Within ML-r2SCAN meta-GGA, Sr₅In₇ [#61] is found to have an elastic constant (C12) of 21 GPa.